amorphous Al0.17In0.17Te0.66 by ML-r²SCAN+rVV10 (remark: a learned potential made the glass) → mass density 5.21 g/cm³
Ca2SnS4 (space group Cmcm), (010) surface by ML-r²SCAN+rVV10 → IP 6.06 eV
amorphous Si70Mo30 oxide by ML-r²SCAN (remark: a learned potential made the glass) → formation energy per atom -2.71 eV atom⁻¹
I4/m Nb5Se4(100)/Fm-3m PbS(100) stack by ML-r²SCAN+rVV10 (remark: this method failed a lab check) → ideal work of separation (W_sep) 0.35 J/m²
Si1 Sn1 Te3 (space group P-31m, no. 162), (10-10) facet by ML-r²SCAN → work function Φ 4.78 eV
I-42d AgAlTe2(103) contacted by Cmcm SrSn(010), coincidence cell 4 by ML-r²SCAN+rVV10 with HSE06 band edges (remark: this method failed a lab check) → Schottky barrier to the conduction band 0.90 eV
Co1 Ni5 S2 Se1 (space group I4mm, no. 107) by ML-r²SCAN → estimated bandgap energy 0.00 eV
Ba2 Ca1 O6 W1 (space group C2, no. 5) by ML-r²SCAN (remark: without LO-TO splitting) → ω_max(Γ) 828 cm⁻¹
O8 Sc7 Sr1 V24 (space group P-3m1, no. 164) by ML-r²SCAN → estimated bandgap energy 0.00 eV
amorphous Si56Al35Sr9 oxynitride with 8% N by ML-r²SCAN (remark: a learned potential made the glass) → estimated band gap (tail states included) 3.92 eV
amorphous Al0.44Si0.43B0.13O1.715 by ML-r²SCAN with HSE06's shift (remark: a learned potential made the glass; this method failed a lab check) → estimated Tauc optical gap 6.52 eV
Sr3(NdO3)2 (space group R-3c), (0001) surface, from the bulk band edges by ML-HSE06 (remark: 4f levels left out) → IP 4.77 eV
Bi2O2Te (space group I4/mmm), P on Te's site by an ML model of the study of a defect (r²SCAN, against HSE06's band edges) (remark: further charges may be stable) → ΔH_f of the defect at E_F = E_VBM + E_g/2 in its most favorable growth limit 3.25 eV
amorphous zirconium lanthanum oxynitride (La/(Zr+La) = 0.16, N/(N+O) = 0.3) by ML-r²SCAN with HSE06's shift (remark: a learned potential made the glass; this method failed a lab check) → estimated Tauc optical gap 3.37 eV
Sb(0001) on CaTiO3(100) (orthorhombic perovskite structure) by ML-r²SCAN+rVV10 (remark: this method failed a lab check) → separation work 0.34 J/m²
Al1 Bi2 Ca3 Ge1 O6 (space group P-1, no. 2) by ML-r²SCAN+rVV10 → estimated bandgap energy 0.00 eV